Machine-learning estimates, not calculations

| Crystal | Space group | System | Theory | Remark | Result |
|---|---|---|---|---|---|
| baddeleyite-type hafnium oxide | - | interstitial Co atom neighboring a Na-for-Hf substitution (Co(i)–Na(Hf)) | ML-predicted HSE06 | shallow levels aren't counted | (1−/2−) thermodynamic transition level below the conduction band edge 2.03 eV |
| α-Al2O3 | R-3c | Fe on Al's site next to Ga on O's site | ML-HSE06 | - | pairing energy (positive means attraction) for neutral pair from neutral constituents 1.83 eV |
| 3C-silicon carbide | - | interstitial vanadium atom neighboring a S-for-C substitution | estimated HSE06 | shallow levels aren't counted | (2+/1+) thermodynamic transition level below the conduction band edge 0.54 eV |